These calculated values have been blurred a little, so none is exact

Crystal  Space group  Case  Method  Remark  Result
HfO2  Pca21, #29  tantalum at the hafnium position adjacent to magnesium at the hafnium position  approximate DFT-HSE06  some electrons of Mg_Hf–Ta_Hf(-5) may be the host's own; Mg_Hf–Ta_Hf(-5) may not be converged  (2−/5−) CTL above the VBM 5.64 eV
α-Al2O3  R-3c  Si on Al's site next to Zn on Al's site  approximate DFT-HSE06  -  (2+/+) CTL above the VBM 0.51 eV